- LiGeSbSe3 (#4): ML-r²SCAN+rVV10 cohesive energy with spin-orbit coupling 3.24 eV/atom
- La2Pt3AlGe4 (#115): ML-r²SCAN permittivity at 633 nm (ε2) 16.1